{"compound": "trigonal Ti6O(0001) contact on cubic SrO(100)", "method": "ML-r²SCAN+rVV10 with HSE06 band edges", "remark": "this method failed a lab check", "electron barrier [eV]": 0.3}
{"compound": "Pm-3m ZrRu(100) on P-3m1 CaMg2Sb2(0001), fit 3", "method": "ML-r²SCAN+rVV10 with HSE06 band edges", "remark": "this method failed a lab check", "electron barrier [eV]": 0.5}
{"compound": "orthorhombic MoP2(010) contact on monoclinic Ag2SiS3(001)", "method": "ML-r²SCAN+rVV10 with HSE06 band edges", "remark": "this method failed a lab check", "electron barrier [eV]": 1.3}
{"compound": "cubic ZrN(100) contact on anti-K2NiF4-type Ca4P2O(001)", "method": "ML-r²SCAN+rVV10 with HSE06 band edges", "remark": "this method failed a lab check", "electron barrier [eV]": 0.0}
{"compound": "trigonal TiSe2(0001) contact on palmierite-type Ba3P2O8(0001)", "method": "ML-r²SCAN+rVV10 with HSE06 band edges", "remark": "this method failed a lab check", "electron barrier [eV]": 5.6}
{"compound": "Pnnm Pd2B(010) on C2/m Al2O3(100)", "method": "ML-r²SCAN+rVV10 with HSE06 band edges", "remark": "this method failed a lab check", "electron barrier [eV]": 2.6}
{"compound": "P42/mnm RuO2(110) on Fm-3m MnO(100)", "method": "ML-r²SCAN+rVV10 with HSE06 band edges", "remark": "this method failed a lab check", "electron barrier [eV]": 1.9}
{"compound": "β-MoTe2(001) contact on tetragonal Bi2O2Se(101)", "method": "ML-r²SCAN+rVV10 with HSE06 band edges", "remark": "this method failed a lab check", "electron barrier [eV]": 0.5}
{"compound": "P-421c Pd4S(001) on Cmcm Ta3N5(001)", "method": "ML-r²SCAN+rVV10 with HSE06 band edges", "remark": "this method failed a lab check", "electron barrier [eV]": 0.8}
{"compound": "hexagonal V2AlC(0001) contact on orthorhombic LiB3O5(100)", "method": "ML-r²SCAN+rVV10 with HSE06 band edges", "remark": "this method failed a lab check", "electron barrier [eV]": 2.9}
{"compound": "C49 ZrSi2(010) contact on tetragonal K2HgO2(001)", "method": "ML-r²SCAN+rVV10 with HSE06 band edges", "remark": "this method failed a lab check", "electron barrier [eV]": 0.9}
{"compound": "CrB-type TaB(010) contact on rhombohedral CuInO2(01-12)", "method": "ML-r²SCAN+rVV10 with HSE06 band edges", "remark": "this method failed a lab check", "electron barrier [eV]": 0.2}